# Values estimated by a neural network for possibly hypothetical materials (not first-principles results)

| formula | space group | theory | result |
|---|---|---|---|
| Nb5V2 | Ibam | ML-DFT-r2SCAN | plasma energy ħω_p 4.16 eV |
| Fe3Hg7LaTi21 | P31m | ML-DFT-r2SCAN | plasma energy ħω_p 1.56 eV |
| Tm6Be4Al25CrRh3 | P-3m1 | ML-DFT-r2SCAN | plasma energy ħω_p 2.77 eV |
| Cu15InPd3Zr9 | R3 | ML-r²SCAN, from the Fermi surface | average plasma frequency ωp 2.00 eV |
| Mg4CuB4Pt3Rh8 | P31m | ML-DFT-r2SCAN | plasma energy ħω_p 4.16 eV |
| Ga2MgSb2 | R-3m | ML-r²SCAN+rVV10 | plasma energy ħω_p 1.56 eV |
| AgBa2Zn2 | Amm2 | ML-DFT-r2SCAN | plasma energy ħω_p 3.26 eV |
| Sr3Rh4Pb13 | Pm-3n | ML-DFT-r2SCAN | plasma energy ħω_p 2.45 eV |